Estimates, from a fitted model

ML-estimated electronic dielectric constant:
Li0.7Cu0.3Br, 3.01
Yb4NiP2S12, 6.4
NdO3Tb, 4.21
Na4LiCl3O, 2.39
C0.92Co0.08 [Fd-3m], 6.6
Pb3MnNb2O9, 6.0
Nd2Se4O11, 3.69
BiSbTeO2 [R-3m, rhombohedral], 16.9
Ga2FeSb2Se7, 9.5
TaZn2BN4, 5.5
Hf2HgS4, 7.2
InBN2, 5.4
CsKGd4Sn4O15, 3.89
La0.2Sr1.8MnO4, 5.2
AgSbZrSe4, 12.0
In(BO2)3, 2.93
CuS5, 5.7
BCF4, 1.78
ScTlC3O5, 3.57
RbDy2Se5Ag3, 6.8
NaCdF3, 2.03
KTl2PS4 [I-42m, tetragonal], 5.5
Sr9Mg3As8, 7.5
K9Sm2Bi3Se12, 6.0
Al2SeO2, 3.94
Al7BiO12 [Cm, monoclinic], 3.57
IrF4, 3.75
BiB, 13.4
MgSnP2, 7.9
K0.9Cs0.1Br, 2.34
K2Mn2Mo3O12, 3.31
Sr2V2InNiF19, 2.26